Estimates from a network trained on simulations for materials that may not exist (not first-principles results)

We ran ML-r2SCAN+rVV10 on Ag(110) on a V2MoO8(010) substrate (remark: this method failed a lab check) and found that its work of separation per unit area is 1.26 J/m².
We ran ML-r2SCAN+rVV10 on KSmS2(10-14) on an Ir(110) substrate (remark: this method failed a lab check) and found that its work of separation per unit area is 2.15 J/m².
When Bi4Ge3O12(100) on a Ti2O3(01-12) substrate is calculated with ML-r2SCAN+rVV10 (remark: this method failed a lab check), the work of separation per unit area is 1.80 J/m².
When Ba3Nb2O8(01-12) on a Nb(100) substrate is calculated with ML-r2SCAN+rVV10 (remark: this method failed a lab check), the work of separation per unit area is 1.58 J/m².
When RuP2(101) on a CuCrO2(1-102) substrate is calculated with ML-r2SCAN+rVV10 (remark: this method failed a lab check), the work of separation per unit area is 1.58 J/m².
We ran ML-r2SCAN+rVV10 on P63/mmc Sr(0001) on R-3c Fe2O3(0001) (remark: this method failed a lab check) and found that its work of separation per unit area is 3.28 J/m².
When Fm-3m HoS(100) on Fm-3m SrTe(100) is calculated with ML-r2SCAN+rVV10 (remark: this method failed a lab check), the work of separation per unit area is 0.58 J/m².
We ran ML-r2SCAN+rVV10 on SnO2(101) on a BaNb2O6(021) substrate (remark: this method failed a lab check) and found that its work of separation per unit area is 1.26 J/m².
When PrMg(111) on a CuInSe2(103) substrate is calculated with ML-r2SCAN+rVV10 (remark: this method failed a lab check), the work of separation per unit area is 2.71 J/m².
When PrOBr(001) on a Pd(111) substrate is calculated with ML-r2SCAN+rVV10 (remark: this method failed a lab check), the work of separation per unit area is 0.83 J/m².
We ran ML-r2SCAN+rVV10 on AlF3(0001) on a MgGeO3(110) substrate (remark: this method failed a lab check) and found that its work of separation per unit area is 1.35 J/m².
When Sb2Se3(101) on a ZnGa2O4(110) substrate is calculated with ML-r2SCAN+rVV10 (remark: this method failed a lab check), the work of separation per unit area is 0.70 J/m².
When Fd-3m NdPt2(100) on Fm-3m Co2MnSi(110) is calculated with ML-r2SCAN+rVV10 (remark: this method failed a lab check), the work of separation per unit area is 3.13 J/m².
We ran ML-r2SCAN+rVV10 on Pnma NiSi(001) on Fm-3m BaSe(100) (remark: this method failed a lab check) and found that its work of separation per unit area is 0.88 J/m².
We ran ML-r2SCAN+rVV10 on ScNi2(100) on a La4Ti3O12(0001) substrate (remark: this method failed a lab check) and found that its work of separation per unit area is 2.35 J/m².
We ran ML-r2SCAN+rVV10 on Cu2HgSiTe4(001) on a GaSb(110) substrate (remark: this method failed a lab check) and found that its work of separation per unit area is 0.43 J/m².
When Pm-3m TiIr3(100) on Pm-3m LaPb3(100) is calculated with ML-r2SCAN+rVV10 (remark: this method failed a lab check), the work of separation per unit area is 3.38 J/m².
When YNi2(100) on an Y2SiO5(11-1) substrate is calculated with ML-r2SCAN+rVV10 (remark: this method failed a lab check), the work of separation per unit area is 1.77 J/m².
We ran ML-r2SCAN+rVV10 on ZrC(100) on a CdSnP2(110) substrate (remark: this method failed a lab check) and found that its work of separation per unit area is 1.16 J/m².
When Na2Se(110) on an InP(110) substrate is calculated with ML-r2SCAN+rVV10 (remark: this method failed a lab check), the work of separation per unit area is 0.78 J/m².
We ran ML-r2SCAN+rVV10 on cubic ZrO2(110) on an InP(100) substrate (remark: this method failed a lab check) and found that its work of separation per unit area is 1.00 J/m².
We ran ML-r2SCAN+rVV10 on Pm-3m FeNi3(100) on R-3c LaAlO3(11-20) (remark: this method failed a lab check) and found that its work of separation per unit area is 1.72 J/m².
When Sr2Ru3O10(100) on a SrMg2Sb2(0001) substrate is calculated with ML-r2SCAN+rVV10 (remark: this method failed a lab check), the work of separation per unit area is 2.01 J/m².
When C2/c Ta2O5(100) on Fm-3m NaCl(100) is calculated with ML-r2SCAN+rVV10 (remark: this method failed a lab check), the work of separation per unit area is 0.51 J/m².
We ran ML-r2SCAN+rVV10 on P4/mmm CoPt(101) on P21/c ZrO2(110) (remark: this method failed a lab check) and found that its work of separation per unit area is 1.60 J/m².
When P-3m1 CaO2H2(0001) on C2/c Y2SiO5(11-1) is calculated with ML-r2SCAN+rVV10 (remark: this method failed a lab check), the work of separation per unit area is 0.96 J/m².
We ran ML-r2SCAN+rVV10 on cubic C(111) on a Pd7Se2(001) substrate (remark: this method failed a lab check) and found that its work of separation per unit area is 3.62 J/m².
We ran ML-r2SCAN+rVV10 on cubic NbN(100) on a hexagonal NbN(10-10) substrate (remark: this method failed a lab check) and found that its work of separation per unit area is 2.75 J/m².
When MoSe2(0001) on an AgCl(100) substrate is calculated with ML-r2SCAN+rVV10 (remark: this method failed a lab check), the work of separation per unit area is 0.42 J/m².
When NbSe2(0001) on an InNbO4(010) substrate is calculated with ML-r2SCAN+rVV10 (remark: this method failed a lab check), the work of separation per unit area is 0.41 J/m².
We ran ML-r2SCAN+rVV10 on K2Te(110) on a Si(100) substrate (remark: this method failed a lab check) and found that its work of separation per unit area is 0.84 J/m².
When TaO2(100) on a Si(100) substrate is calculated with ML-r2SCAN+rVV10 (remark: this method failed a lab check), the work of separation per unit area is 1.59 J/m².